Neural-network predictions for materials that may not exist (not first-principles results).

Task: estimate the ML-DFT (r2SCAN) result for NiPt5 (No. 65).
Answer: resistivity scaling figure of merit ρλ for the best axis 6.16 ×10⁻¹⁶ Ω m²

Task: estimate the ML-DFT (r2SCAN) result for BaSc3AgAs2Ir (No. 157).
Answer: resistivity scaling figure of merit ρλ for the best axis 23.2 ×10⁻¹⁶ Ω m²

Task: estimate the ML-DFT (r2SCAN) result for Ca3Y3ZnInCu4 (P21/m).
Answer: resistivity scaling figure of merit ρλ for the best axis 18.9 ×10⁻¹⁶ Ω m²

Q: What does ML-DFT (r2SCAN) give for GdCu2Si2 (No. 139)?
A: The resistivity scaling figure of merit ρλ for the best axis is 15.9 ×10⁻¹⁶ Ω m².

Task: estimate the ML-DFT (r2SCAN) result for CoIrSn6 (No. 12).
Answer: resistivity scaling figure of merit ρλ for the best axis 23.7 ×10⁻¹⁶ Ω m²

Q: What does ML-DFT (r2SCAN) give for CaMnCoZn2 (No. 147)?
A: The resistivity scaling figure of merit ρλ for the best axis is 17.7 ×10⁻¹⁶ Ω m².

Q: What does ML-DFT (r2SCAN) give for TiVSn2Sb2 (No. 99)?
A: The resistivity scaling figure of merit ρλ for the best axis is 24.5 ×10⁻¹⁶ Ω m².

Task: estimate the ML-DFT (r2SCAN) result for Mn3Mg2Ag (No. 65).
Answer: resistivity scaling figure of merit ρλ for the best axis 13.6 ×10⁻¹⁶ Ω m²